orthorhombic La₂CrAg₂ (space group Amm2, no. 38) was studied in ML-r2SCAN, where its Debye temperature TD equals 176 K.

monoclinic BaY₂CoO₅ (space group P2₁/c, no. 14) was studied in ML-r²SCAN+U, where its Debye temperature TD equals 441 K.